To the reader: each result here is what a machine-learned model estimates the named functional would give, not a calculation or measurement. Some random noise has been added.

In this work, the interfacial segregation energy for magnesium at a site normally held by Si in the interfacial region of PdCu<sub>3</sub> (relaxed from COD 5910109)/Si (111) (remark: an idealized interface) at the ML-estimated r²SCAN level is -3.1 eV.
The predicted interfacial segregation energy (energy at the preferred interface site, taking the semiconductor interior as zero) for the Ta_i defect placed at the LaH<sub>2</sub> (relaxed from COD 1538926)-on-Si (111) interface (remark: an idealized interface), using ML-estimated r²SCAN, is about -0.6 eV.
[ML-estimated HSE] The binding energy (positive if they attract) (between neutral defects) for the Nb-Pd pair (Nb_Si–Pdᵢ) in zinc-blende Si₀.₅Ge₀.₅ (F4̄3m, ordered alloy structure) is 0.93 eV.
In the ML-estimated HSE description of Ru replacing Si complexed with a vacant Si site in zinc-blende SiGe (ordered alloy phase), the binding energy (positive if they attract) (between neutral defects) is 0.4 eV.
The entry for an interface holding 9.5 atoms of silicon per square nanometre between Cr (110) and B-ended ScB<sub>2</sub> (11-21) (remark: not checked against measurements) records the ML-estimated r²SCAN relaxed interfacial work of separation as 2.9 J/m².
As for a defect pair of substitutional Fe and substitutional Cd in diamond cubic silicon, the pairing energy for neutral pair from neutral constituents (energy released on pairing) with ML-estimated HSE comes out at about 0.36 eV.
